compound, space group, case, method, remark, result
PbTiO4, C2/c, (110) surface, ML-r2SCAN, -, surface energy γ 0.87 J m-2
"Fm-3m HgF2(111) on P-3m1 La2O2Se(0001), fit 2", -, -, ML-r²SCAN+rVV10, this method failed a lab check, work of interfacial separation 1.52 J m-2
SbGaTe3, C2/m, -, ML-HSE06+D3, -, estimated band gap Eg 0.57 eV
MgCdTe2, P63mc, "(11-20) surface, from the bulk band edges", ML-HSE06, -, E_vac − E_VBM 6.01 eV
LiGaN (lithium gallium nitride), P-3m1, lithium-site tin, ML-DD-RSH-CAM, further charges may be stable, ε(+/0) − Ev 2.49 eV
Rb15CuGa16Se8S24, P1, (001) face, ML-r2SCAN, -, surface energy γ 0.29 J m-2
CaGd6Nb2IrO18, P1, -, ML-HSE06, -, estimated band gap Eg 2.09 eV
intermetallic Dy2Ir2Sn, C2/c, -, ML-r2SCAN, -, Drude plasma energy ħΩ_p 2.61 eV
β-silicon nitride-type Si3N4(0001) with a Pd(111) overlayer, -, -, ML-r²SCAN+rVV10, this method failed a lab check, work of separation (WoS) 2.27 J m-2
BaGa(BO3)F2, P6_3/m, oxygen-site carbon, ML-HSE06, further charges may be stable, ε(+/0) − Ev 3.27 eV
PrZn3P3 (praseodymium zinc phosphide), P6_3/mmc, praseodymium-site magnesium, ML-HSE06, further charges may be stable; 4f levels left out, ε(0/-) − Ev 0.03 eV
CaNdTiSiBO8, R3, (2-1-16) face, ML-r2SCAN, -, surface energy γ 1.13 J m-2
Y4InO3 (yttrium indium oxide), Cmmm, -, ML-r²SCAN+rVV10, -, estimated band gap Eg 0.00 eV
low-temperature Ru2Ge3, -, germanium-site aluminum, ML-DD-RSH-CAM, further charges may be stable, ε(0/-) − Ev 0.00 eV
BaInAu, P3m1, -, ML-r²SCAN+rVV10, without LO-TO splitting, ω_max(Γ) 131 cm⁻¹
Zn2Bi2S5 (zinc bismuth sulfide), P2_1/c, "(201) face, from the bulk band edges", ML-r2SCAN, -, E_vac − E_VBM 5.77 eV
rhombohedral RhF3(01-12) covered by cubic MgAu(100), -, -, ML-r²SCAN+rVV10 with HSE06 band edges, this method failed a lab check, barrier height ΦBn 1.43 eV
Sc3TiNi8, R3m, -, ML-r2SCAN, -, Drude plasma energy ħΩ_p 2.78 eV
ordered Er2Hf0.5Zr0.5S5, P-3m1, antisite zirconium on the erbium sublattice, ML-r²SCAN with HSE06 band edges, further charges may be stable; 4f levels left out, ε(+/0) − Ev 1.87 eV
ordered Sn0.5Si0.5O2, Cc, interstitial platinum, "an ML model of the study of a defect (r²SCAN, against HSE06's band edges)", further charges may be stable, "formation energy of the defect with the Fermi level at mid-gap, under growth conditions that favour it 2.84 eV"
BaZr2O4 (barium zirconium oxide), Cmcm, (001) face, ML-r2SCAN, -, WF 2.60 eV
chalcopyrite zinc silicon nitride, -, -, ML-r2SCAN, -, average linear thermal expansivity at T = 300 K 3.8 ppm/°C
amorphous Hf88Sr12 oxide, -, -, ML-r2SCAN, a learned potential made the glass, εs 18.0
CuAu(101) on BaF2(111) (fluorite structure), -, -, ML-r²SCAN+rVV10 with HSE06 band edges, -, barrier height ΦBn 3.85 eV
CrVBiO7 (chromium vanadium bismuth oxide), P-1, "(010) face, from the bulk band edges", ML-r²SCAN+U, -, E_vac − E_VBM 8.02 eV
crystalline Ti3Al on amorphous HfSiO4 with 4.5 O/nm² between them, -, -, ML-r2SCAN, a learned potential made the glass; this method failed a lab check, eWF 4.04 eV
Ba2VReS8 (barium vanadium rhenium sulfide), R3, -, ML-r2SCAN, -, G-modulus 10.0 GPa
orthorhombic gadolinium scandate, -, (100) face, an ML model of the study of adsorption in HSE06 (starting from r²SCAN's structures), -, energy of adsorption of OH from the Heyd–Scuseria–Ernzerhof (HSE06) functional 0.92 eV
gallium phosphate (GaPO4), P3_121, -, ML-r2SCAN, -, average linear thermal expansivity at T = 300 K 8.3 ppm/°C
Na14Zn2O9 (sodium zinc oxide), P-3, "sodium hopping between interstitial positions, ion charge: 1, path: the easiest", ML-HSE06 on a learned potential's paths, -, migration barrier 0.61 eV
a-Ge17Se52Li31, -, -, ML-r²SCAN with HSE06's shift, a learned potential made the glass; this method failed a lab check, estimated Tauc gap energy ET 2.11 eV
strontium scandate (SrSc2O4), Pnma, "interstitial hydrogen, at the allowed chemical potentials that minimize its formation energy", ML-r²SCAN with HSE06 band edges, further charges may be stable, midgap formation energy 0.97 eV